Predictions of a model fitted to DFT for materials that may not exist (not simulated directly).

Q: What does ML-r2SCAN give for Ti₂Pd₂InGe (P6̄m2)?
A: The highest plasma frequency ω_p in any direction is 3.0 eV.

Q: What does ML-r2SCAN give for Pd₅Ge (P1̄)?
A: The highest plasma frequency ω_p in any direction is 5.1 eV.